ZrSe3 (zirconium triselenide) (No. 11), Sb replacing Se (Sb_Se), under the most favorable growth conditions for the defect
functional: ML-r2SCAN+rVV10 with HSE06 band edges
remark: further charges may be stable
E_form (EF at midgap): 1.70 eV

GaSe (P63/mmc), P on Se's site, in the growth that favours it most
functional: ML-r2SCAN+rVV10 with HSE06 band edges
remark: further charges may be stable
E_form (EF at midgap): 0.58 eV

Ga4SiO8 (No. 12), Br replacing O (Br_O), under the most favorable growth conditions for the defect
functional: ML-r2SCAN with HSE06 band edges
remark: further charges may be stable
E_form (EF at midgap): 1.39 eV

Al2O3 (alumina) (No. 33), Ti replacing Al (Ti_Al), under the most favorable growth conditions for the defect
functional: ML-r2SCAN with HSE06 band edges
remark: further charges may be stable
E_form (EF at midgap): 0.18 eV